Machine-learning estimates, not calculations

Calculations on antifluorite Rh2P(111)/orthorhombic Y3Ge5(010) with ML-estimated r2SCAN+rVV10 yield an ideal work of separation (W_sep) of 2.3 J/m^2. Calculations on Ta(110) on top of SrMoO4(001) (scheelite type) with ML-estimated r2SCAN+rVV10 (remark: this method failed a lab check: a work of adhesion's change between two substrates) yield a separation work of 1.8 J/m^2. Calculations on Fm-3m Co2MnSi(110) on Pm-3m ScRh3(100) with ML-estimated r2SCAN+rVV10 yield an ideal work of separation (W_sep) of 4.5 J/m^2. With ML-estimated r2SCAN+rVV10, we obtain for Al(001) on Pd-ended PdCoO2(0001) (delafossite structure) (remark: this method has passed no lab check, and failed one on pairs that react) a separation work of 5.4 J/m^2. Calculations on cubic NaCl(100)/tetragonal RbAgO(110) with ML-estimated r2SCAN+rVV10 yield an ideal work of separation (W_sep) of 0.3 J/m^2. Calculations on bcc W(111)/hexagonal PbI2(0001) [4H polytype] with ML-estimated r2SCAN+rVV10 (remark: this method failed a lab check: work of separation) yield an ideal work of separation (W_sep) of 0.8 J/m^2. With ML-estimated r2SCAN+rVV10, we obtain for tetragonal V3B2(201)/cubic ZrIr3(100) an ideal work of separation (W_sep) of 5.8 J/m^2. Calculations on anti-ThCr2Si2-type Gd2BiO2(001)/hexagonal MnSb(10-10) with ML-estimated r2SCAN+rVV10 yield an ideal work of separation (W_sep) of 1.9 J/m^2. With ML-estimated r2SCAN+rVV10, we obtain for cubic SrF2(110)/double perovskite Ca3WO6(001) an ideal work of separation (W_sep) of 0.9 J/m^2. With ML-estimated r2SCAN+rVV10, we obtain for tetragonal TiAl3(101)/tetragonal MgF2(101) (remark: this method failed a lab check: work of separation) an ideal work of separation (W_sep) of 0.7 J/m^2. With ML-estimated r2SCAN+rVV10, we obtain for orthorhombic NiGe(001)/cubic Rb2TeCl6(110) (remark: this method failed a lab check: work of separation) an ideal work of separation (W_sep) of 0.4 J/m^2. Calculations on B2 PrMg(110)/hexagonal Mg(0001) with ML-estimated r2SCAN+rVV10 yield an ideal work of separation (W_sep) of 1.5 J/m^2. With ML-estimated r2SCAN+rVV10, we obtain for Pm-3n W(111) on P4/mmm CuAu(110) an ideal work of separation (W_sep) of 4.2 J/m^2. With ML-estimated r2SCAN+rVV10, we obtain for La(001) on top of Mo-ended Mo3Si(110) (A15 type) (remark: this method has passed no lab check, and failed one on pairs that react) a separation work of 3.2 J/m^2. With ML-estimated r2SCAN+rVV10, we obtain for Fm-3m Yb(100) on Fm-3m Be2C(111) (remark: this method failed a lab check: work of separation) an ideal work of separation (W_sep) of 0.9 J/m^2. Calculations on Sc(0001) on PdSi(011) (MnP structure) with ML-estimated r2SCAN+rVV10 (remark: this method has passed no lab check, and failed one on pairs that react) yield a separation work of 3.9 J/m^2. With ML-estimated r2SCAN+rVV10, we obtain for cubic PbSe(100)/tetragonal Ba2SnO4(001) an ideal work of separation (W_sep) of 0.9 J/m^2. Calculations on cubic TiC(100)/zircon-type HfSiO4(110) with ML-estimated r2SCAN+rVV10 (remark: this method failed a lab check: work of separation) yield an ideal work of separation (W_sep) of 0.9 J/m^2.